# ML estimates

Formula; Theory; Remark; Ec − EF at the interface [eV]
ZrIr2/InAs(001); ML-r2SCAN with HSE06 band edges; this method failed a lab check; -0.41
ErAu2/Si(111); ML-r2SCAN with HSE06 band edges; "this method failed a lab check; 4f levels left out"; 0.40
Nb3Os on ZnO(000-1); ML-r2SCAN with HSE06 band edges; this method failed a lab check; 0.17
ZrAs on SiGe(110); ML-r2SCAN with HSE06 band edges; this method failed a lab check; 0.57
ScSe/6H-SiC(000-1); ML-r2SCAN with HSE06 band edges; this method failed a lab check; 1.99
Y2Au on CdZnTe2(001); ML-r2SCAN with HSE06 band edges; this method failed a lab check; 0.23
NbPt2/Ge(110); ML-r2SCAN with HSE06 band edges; this method failed a lab check; 0.60
CrB on diamond(001); ML-r2SCAN with HSE06 band edges; this method failed a lab check; 4.27
YGe/ZnO(000-1); ML-r2SCAN with HSE06 band edges; this method failed a lab check; 0.02
InBi/AlSb(001); ML-r2SCAN with HSE06 band edges; this method failed a lab check; 1.09
HfRu on CdSe(10-10); ML-r2SCAN with HSE06 band edges; this method failed a lab check; -0.20
ScPd3 on BeTe(110); ML-r2SCAN with HSE06 band edges; this method failed a lab check; 1.67
YAg/Ge(001); ML-r2SCAN with HSE06 band edges; this method failed a lab check; 0.24
RhPb2/Ge(110); ML-r2SCAN with HSE06 band edges; this method failed a lab check; 0.63
Mg2La/AlSb(001); ML-r2SCAN with HSE06 band edges; this method failed a lab check; 0.58
Pt3In on ZnTe(001); ML-r2SCAN with HSE06 band edges; this method failed a lab check; 1.29
La4Rh3/6H-SiC(000-1); ML-r2SCAN with HSE06 band edges; this method failed a lab check; 1.66
ZrIr2/c-BN(110); ML-r2SCAN with HSE06 band edges; this method failed a lab check; 2.91
Ag3In on Si(001); ML-r2SCAN with HSE06 band edges; this method failed a lab check; 0.63
ZrGe/GaP(110); ML-r2SCAN with HSE06 band edges; this method failed a lab check; 1.07
VPt2/GaAs(001); ML-r2SCAN with HSE06 band edges; this method failed a lab check; 0.67
ZrMo2/O-terminated diamond(111); ML-r2SCAN with HSE06 band edges; this method failed a lab check; 3.73
Zr5Ge3/Si(111), with Be segregated at the interface; ML-r2SCAN with HSE06 band edges; this method failed a lab check; 0.40
ZrN/AlAs(001); ML-r2SCAN with HSE06 band edges; this method failed a lab check; 0.93